Estimates for ideal, clean interfaces

Fm-3m platinum(110) grown on R-3m NaErS2(10-14) | ML-r2SCAN+rVV10 (remark: this method failed a lab check: work of separation) | ideal work of separation 2.01 J m-2
lead(001) on molybdenum diboride (10−14) | ML-r2SCAN+rVV10 (remark: this method has passed no lab check, and failed one on pairs that react) | ideal work of separation 1.62 J m-2
Pnnm Pd2B(110) grown on P6/mmm scandium diboride (0001) | ML-r2SCAN+rVV10 | ideal work of separation 3.42 J m-2
I4/m Nb21S8(100) grown on Pm-3m SmRh(100) | ML-r2SCAN+rVV10 | ideal work of separation 3.66 J m-2
P4/mbm V3B2(100) grown on I41/amd scandium phosphate (110) | ML-r2SCAN+rVV10 (remark: this method failed a lab check: work of separation) | ideal work of separation 1.51 J m-2
P63/mmc cadmium(10-11) grown on Fd-3m LiZn(100) | ML-r2SCAN+rVV10 | ideal work of separation 1.88 J m-2
Fm-3m Th(111) on Fm-3m Ni(100) | ML-r2SCAN+rVV10 | ideal work of separation 4.24 J m-2
P63mc indium nitride (10-10) grown on P-3m1 neodymium oxyselenide (0001) | ML-r2SCAN+rVV10 | ideal work of separation 1.28 J m-2
P6222 tantalum digermanide (10-11) grown on Fm-3m iridium(111) | ML-r2SCAN+rVV10 | ideal work of separation 3.97 J m-2
Fm-3m Ir(111) on P63/mmc SrCuAs(0001) | ML-r2SCAN+rVV10 (remark: this method failed a lab check: work of separation) | ideal work of separation 1.64 J m-2
Fm-3m cobalt disilicide (111) grown on P4/nmm CuMnAs(100) | ML-r2SCAN+rVV10 | ideal work of separation 2.85 J m-2
Cmcm LaRh(010) grown on Pm-3n tungsten(100) | ML-r2SCAN+rVV10 | ideal work of separation 3.1 J m-2
Pnma dinickel silicide (101) grown on P-3m1 SrMg2Sb2(10-11) | ML-r2SCAN+rVV10 (remark: this method failed a lab check: work of separation) | ideal work of separation 1.45 J m-2
Fd-3m NdPt2(110) on P21/c Ca3WO6(010) | ML-r2SCAN+rVV10 (remark: this method failed a lab check: work of separation) | ideal work of separation 2.01 J m-2
R-3 MgPdF6(01-12) grown on P21/m hafnium triselenide (001) | ML-r2SCAN+rVV10 | ideal work of separation 0.31 J m-2
R-3m B13C2(01-12) grown on Pnma palladium monosilicide (011) | ML-r2SCAN+rVV10 | ideal work of separation 3.04 J m-2